These calculated values have been blurred a little, so none is exact

According to approximate HSE06, the nearest-neighbour pair of the Sc_Ga substitutional defect and the Ga monovacancy in alpha-GaN (remark: Sc_Ga–v_Ga can rearrange into a lower defect) has a binding energy with pair and constituents neutral of 0.35 eV.